ML estimates

CdAlAsTe (R3m), Al/Cd site exchange, charge: 0 by ML-r2SCAN+rVV10 → energy to exchange two nearby atoms 0.14 eV
Mn2Al3 (P4132) by ML-DFT (r2SCAN) → shear modulus 63 GPa
tetragonal SrCu2O2(100)/cubic SiGe(110) interface by ML-r2SCAN+rVV10 (remark: this method failed a lab check) → work of separation 1.32 J/m²
GaFeSi (Pnma), (101) surface by ML-DFT (r2SCAN) → work function 4.50 eV
non-crystalline Al0.66B0.34O1.5 by ML-r2SCAN with HSE06's shift (remark: a learned potential made the glass; this method failed a lab check) → estimated Tauc gap 6.30 eV
gold(111) coating on vanadium disilicide (11−21) by ML-r2SCAN+rVV10 (remark: this method failed a lab check) → work of separation 2.46 J/m²
Mn3NiPd2 (P-3m1), (0001) surface by ML-DFT (r2SCAN) → surface energy 1.68 J/m²
monolayer WSi2N4 contacted by platinum(111) by ML-r2SCAN+rVV10 → unrelaxed work of separation 0.56 J/m²